Estimates, from a fitted model

Columns: ML-estimated melting point [K]; ML-estimated Debye temperature Θ_D [K]
Dy2GeSe5, 1462 235
Pm2Pb, 1812 189
TbPbI7 (terbium lead iodide), 767 102
Ag2HgGeO4 (I-42m, No. 121), 1014 182
LiTcSe4 (lithium technetium selenide), 924 198
CdP (cadmium phosphide), 1019 257
K3LaCl6 (potassium lanthanum chloride), 939 195
trichlorine nitride, 192 160
ordered HgI1.5Br0.5, 530 91.6
ordered GeS0.25Se0.75, 859 229
Al2Te9P8, 747 182
K4Ba3Zn2Cl14, 882 202
InOs2 intermetallic, 1967 281
SrAuO2F, 1303 279
lithium pertechnetate, 721 304
DyFeC2 (dysprosium iron carbide), 1968 459